Machine-learning estimates (not simulated directly):

| crystal | space group | case | functional | remark | result |
|---|---|---|---|---|---|
| cubic lithium magnesium germanide Li2MgGe | #215 | Li self-interstitial (Li(i)) | ML-r2SCAN with HSE06 band edges | further charges may be stable | transition level above valence band (+1/0) 0.43 eV |
| cubic cesium sulfide Cs2S | #225 | S-site Se (Se(S)), at the chemical potential limit most favorable to the defect | ML-r2SCAN with HSE06 band edges | further charges may be stable | formation energy with Fermi level in mid gap 0.00 eV |
| monoclinic ZnH26C11N4Cl4 | #7 | - | ML-r2SCAN+rVV10 | - | hole mass 6.0 m_e |
| orthorhombic Zn3Ir4Al4 intermetallic | #71 | - | ML-DFT (r2SCAN) | - | estimated band gap 0.00 eV |